Machine-learning estimates, not calculations

Within estimated DFT-HSE06, a Sr_La-S_O pair in A-lanthanum sesquioxide (remark: shallow levels aren't counted) is found to have a (3+/1+) charge transition level above the VBM of 1.65 eV.

Within estimated DFT-HSE06, a V_Ga-Li_Ga pair in monoclinic gallium sesquioxide is found to have a binding energy Eb for Fermi level at the host's own trapped hole's level (positive = bound) of 0.91 eV.

Within estimated DFT-HSE06, vacancy-assisted diffusion of substitutional As on C sites in diamond-cubic carbon (-1 charge state) is found to have a migration barrier of 8.7 eV.

A Feᵢ-P_Si pair in zinc-blende SiGe (ordered alloy) was studied in ML-DFT-HSE06, where its binding energy Eb for (P_Si-Feᵢ)• from P_Si• + Feᵢ× (positive = bound) equals 0.03 eV.

A C_N-B_Si pair in β-trisilicon tetranitride was studied in ML-DFT-HSE06, where its binding energy Eb for (B_Si-C_N)′′ from B_Si′ + C_N′ (positive = bound) equals -0.94 eV.

Within estimated DFT-HSE06, Feᵢ diffusion in ordered ferroelectric hafnium zirconate (+1 charge state) is found to have a migration barrier of 1.94 eV.

Within ML-estimated DFT-HSE06, a Si_Te-N_Te pair in zinc telluride (F4̄3m) (remark: shallow levels aren't counted) is found to have a (1-/3-) charge transition level above the VBM of 1.02 eV.

Within ML-estimated DFT-HSE06, a Si_In-Sc_Zn pair in indium gallium zinc oxide (P2/m) (ordered alloy) is found to have a binding energy Eb for EF at the CBM (positive = bound) of -0.11 eV.

Se on N's site next to Y on Al's site in wurtzite AlN (P63mc) was studied in ML-estimated DFT-HSE06 (remark: shallow levels aren't counted), where its (4+/1+) charge transition level above the VBM equals 0.21 eV.

Within ML-DFT-HSE06, a Liᵢ-F_Ge pair in diamond-cubic germanium is found to have a binding energy Eb for (F_Ge-Liᵢ)•• from F_Ge• + Liᵢ• (positive = bound) of 0.54 eV.

Vanadium at an interstitial site complexed with Sc on the Mg site in B1 magnesium monoxide was studied in estimated DFT-HSE06 (remark: shallow levels aren't counted), where its (2+/1+) charge transition level above the VBM equals 4.85 eV.

Within estimated DFT-HSE06, Na on Al's site next to interstitial O in α-Al2O3 (R-3c) is found to have a binding energy Eb for (Na_Al-Oᵢ)•• from Na_Al• + Oᵢ• (positive = bound) of 1.32 eV.

Interstitial Mn next to interstitial O in HfO2 (Pca21) was studied in surrogate DFT-HSE06 (remark: shallow levels aren't counted), where its (2+/1+) charge transition level below the CBM equals 4.09 eV.

Within estimated DFT-HSE06, a Hf_Y-Cd_Y pair in C-type yttrium sesquioxide (remark: shallow levels aren't counted) is found to have a (0/2-) charge transition level below the CBM of 0.41 eV.

A Cᵢ-N_O pair in α-quartz germanium(IV) oxide was studied in ML-DFT-HSE06, where its binding energy Eb for neutral defects (positive = bound) equals 2.76 eV.

Within estimated DFT-HSE06, a Ti_Si-N_Si pair in 4H-carborundum (P6₃mc) is found to have a binding energy Eb for neutral defects (positive = bound) of 0.45 eV.